Estimated by a model fitted to DFT

PdS (110) (P42/m)/ZnS (110) (F-43m) | ML-estimated r²SCAN+rVV10 | work of separation: 0.37 J/m²
SnSe (010) (Cmcm)/SrAgP (10-10) (P63/mmc) | ML-estimated r²SCAN+rVV10 | work of separation: 0.64 J/m²
MnIr (112) (P4/mmm)/TaAs (001) (I41md) | ML-estimated r²SCAN+rVV10 | work of separation: 4.61 J/m²
NdSe (100) (Fm-3m)/TiC (100) (Fm-3m) | ML-estimated r²SCAN+rVV10 | work of separation: 1.59 J/m²
Sn (100)–SiO2 (001) (α-cristobalite type) interface | ML-estimated r²SCAN+rVV10 (remark: this method failed a lab check: a work of adhesion's change between two substrates) | work of separation: 1.15 J/m²
NbRu (101) (P4/mmm)/TiO2 (100) (P42/mnm) | ML-estimated r²SCAN+rVV10 (remark: this method failed a lab check: work of separation) | work of separation: 2.78 J/m²
Ca(111) on HfC(110) (rock salt structure) | ML-estimated r²SCAN+rVV10 (remark: this method has passed no lab check, and failed one on pairs that react) | work of separation: 2.98 J/m²
Cr2AlC (0001) (P63/mmc)/Nb3Pt (100) (Pm-3n) | ML-estimated r²SCAN+rVV10 | work of separation: 5 J/m²
MnIr (112) (P4/mmm)/HoS (100) (Fm-3m) | ML-estimated r²SCAN+rVV10 | work of separation: 2.46 J/m²
HoS (100) (Fm-3m)/AlNbO4 (20-1) (C2/m) | ML-estimated r²SCAN+rVV10 (remark: this method failed a lab check: work of separation) | work of separation: 0.87 J/m²
Cmc21 Si2N2O(110) on R-3m CdCN2(01-12) | ML-estimated r²SCAN+rVV10 | work of separation: 1.62 J/m²
P63/mmc ScAl3C3(0001) on P63/mmc LiNbO2(0001) | ML-estimated r²SCAN+rVV10 | work of separation: 2.51 J/m²
P-3m1 TiTe2(0001) on P63/mmc Co(0001) | ML-estimated r²SCAN+rVV10 | work of separation: 1.24 J/m²
Fm-3m La(100) on I4/mcm Mo2B(001) | ML-estimated r²SCAN+rVV10 | work of separation: 3.03 J/m²
Cs2PtC2 (10-10) (P-3m1)/CuGaS2 (110) (I-42d) | ML-estimated r²SCAN+rVV10 | work of separation: 0.44 J/m²
P-31m Ta2N(10-10) on R-3m Bi4Se3(0001) | ML-estimated r²SCAN+rVV10 | work of separation: 2.25 J/m²
CuZn (110)–rock salt-type HfN (001) interface | ML-estimated r²SCAN+rVV10 (remark: this method has passed no lab check, and failed one on pairs that react) | work of separation: 2.49 J/m²
Tc (0001) (P63/mmc)/Li (100) (Im-3m) | ML-estimated r²SCAN+rVV10 | work of separation: 2.23 J/m²
R3m NiS(11-20) on Fm-3m InTe(111) | ML-estimated r²SCAN+rVV10 | work of separation: 1.07 J/m²
P63/mmc PtSb(10-10) on P-3m1 SnSe2(0001) | ML-estimated r²SCAN+rVV10 (remark: this method failed a lab check: work of separation) | work of separation: 0.3 J/m²
Pm-3m TiRu(110) on Ia-3 Mg3P2(110) | ML-estimated r²SCAN+rVV10 (remark: this method failed a lab check: work of separation) | work of separation: 2.74 J/m²
Fm-3m Rh(100) on P4/nmm BiOBr(001) | ML-estimated r²SCAN+rVV10 (remark: this method failed a lab check: work of separation) | work of separation: 0.88 J/m²
Sc (0001)–Sr-terminated orthorhombic perovskite-type SrZrO3 (010) interface | ML-estimated r²SCAN+rVV10 (remark: this method failed a lab check: a work of adhesion's change between two substrates) | work of separation: 1.39 J/m²
R-3m AgInO2(01-12) on I41/a CaWO4(112) | ML-estimated r²SCAN+rVV10 | work of separation: 0.77 J/m²